A fitted model's guesses for known or invented materials (not simulated directly):

ML-r²SCAN predicts that BiCa2O6P [#9] has a dE_g/dP of 7 meV/GPa. ML-r2SCAN+rVV10 gives TlTeSe [#14] a dE_g/dP of -130 meV/GPa. ML-r2SCAN+rVV10 gives Lu(IO3)3 [R-3] a dE_g/dP of -93 meV/GPa. ML-r²SCAN predicts that InZn2AsO6 [#15] has a dE_g/dP of 40 meV/GPa. ML-r2SCAN+rVV10 predicts that Cs3ScS3 [C2/m] has a dE_g/dP of 22 meV/GPa. ML-r²SCAN gives Cu9Cs3P4Se2 [#19] a dE_g/dP of -16 meV/GPa. ML-r2SCAN+rVV10 predicts that BiOCl [P63mc] has a dE_g/dP of -24 meV/GPa. ML-r2SCAN+rVV10 predicts that InLiGeTe4 [#82] has a dE_g/dP of -134 meV/GPa. ML-r²SCAN predicts that SrLa2S2F4 [I4/mmm] has a dE_g/dP of -13 meV/GPa. ML-r²SCAN gives AgCoTeO6 [C2/c] a dE_g/dP of 1 meV/GPa. ML-r²SCAN predicts that BaSrBNbO6 [#2] has a dE_g/dP of 17 meV/GPa. ML-r2SCAN+U gives YNiF6 [#2] a dE_g/dP of -13 meV/GPa.